# Predictions of a model fitted to DFT for known or invented materials (not first-principles results)

We ran ML-r2SCAN meta-GGA on ordered Mn2FeGe0.5Si0.5 in P-4m2, No. 115 and found that its magnetic moment is 0.01 μ_B/atom.
We ran ML-DFT-LDA on C7Nb8 in P4332, No. 212 and found that its magnetic moment is 0.00 μ_B/atom.
We ran ML-r2SCAN meta-GGA on FeIrSiTi in F-43m, No. 216 and found that its magnetic moment is 0.00 μ_B/atom.
We ran ML-r2SCAN+rVV10 on Ba8Mg in I4/mmm, No. 139 and found that its magnetic moment is 0.00 μ_B/atom.
When O6Si2VZn in C2/c, No. 15 is calculated with ML-r2SCAN+U, the magnetic moment is 0.00 μ_B/atom.
When AlMnY4 in F-43m, No. 216 is calculated with ML-r2SCAN meta-GGA, the magnetic moment is 0.00 μ_B/atom.
We ran ML-r2SCAN meta-GGA on O4ThTi in I41/a, No. 88 and found that its magnetic moment is 0.00 μ_B/atom.
When Cd3TeMoO9 in C2/m is calculated with ML-r2SCAN+rVV10, the magnetic moment is 0.00 μ_B/atom.
We ran ML-r2SCAN meta-GGA on CsPd28Te4 in P4/mmm and found that its magnetic moment is 0.06 μ_B/atom.
When Ce2Cs2NpSe6 in C2/c, No. 15 is calculated with ML-r2SCAN+rVV10, the magnetic moment is 0.37 μ_B/atom.
When BeGa2P4Si in I-4, No. 82 is calculated with ML-r2SCAN+rVV10, the magnetic moment is 0.00 μ_B/atom.
When Cu3HfO5 in P63/mmc, No. 194 is calculated with ML-r2SCAN+rVV10, the magnetic moment is 0.00 μ_B/atom.